Machine-learning estimates, not calculations

We ran surrogate HSE06 on diffusing Br interstitials carrying total charge +1 in bulk 2H-WS2 and found that its migration enthalpy is 0.69 eV. We ran ML-predicted HSE06 on Si_O with a neighbouring V_O [0] in Al2O3 in R-3c (corundum) and found that its long-range migration barrier is 3.6 eV. We ran estimated r2SCAN on interstitial Hf atoms [+4] in Y3Al5O12 (garnet) and found that its migration energy is 1.7 eV. We ran estimated HSE06 on mobile interstitial Cu with charge +2 in SiC (4H) and found that its diffusion barrier is 1.8 eV. When Ta in interstitial configuration carrying total charge +1 in ZnTe (zinc-blende) is calculated with ML-predicted HSE06, the diffusion barrier is 1.3 eV. We ran ML-HSE06 on Fe in interstitial configuration in the 0 charge state in C (diamond-cubic) and found that its energy barrier for diffusion (excluding formation) is 1.83 eV. When Hf in interstitial configuration in the +4 charge state in SnO (tetragonal) is calculated with ML-predicted r2SCAN, the kinetic barrier to long-range diffusion is 1.35 eV. When interstitial Sn atoms with charge +2 in rutile TiO2 is calculated with estimated r2SCAN, the hopping barrier for long-range diffusion is 1.35 eV. We ran estimated r2SCAN on Mo_i [+2] in Cu2O in Pn-3m (cuprite) and found that its migration barrier is 0.83 eV. We ran surrogate r2SCAN on K(i), q = +1 in germanium and found that its migration barrier is 1.32 eV. When La migration by the vacancy mechanism in BeO in P63mc (wurtzite, on Be's site, paired with a vacancy of Be, charge -1) is calculated with ML-r2SCAN, the migration barrier is 2.63 eV. We ran estimated r2SCAN on Mg_Si–V_Si pair in orthorhombic NiSi and found that its long-range migration barrier is 1.95 eV. When the 0 state of Ar_i in bixbyite Y2O3 is calculated with ML-r2SCAN, the rate-limiting migration barrier is 1.38 eV. When substitutional Cu on the Zn sublattice diffusing with a Zn vacancy in charge state -1 in wurtzite ZnO is calculated with ML-estimated HSE06, the activation energy for migration is 1.26 eV. When N on interstitial sites, q = 0 in BAs in F-43m (zinc-blende) is calculated with ML-r2SCAN, the rate-limiting migration barrier is 1.5 eV. When B_int in charge state +3 in GeO2 in P42/mnm (rutile) is calculated with ML-estimated HSE06, the activation energy for migration is 1.05 eV.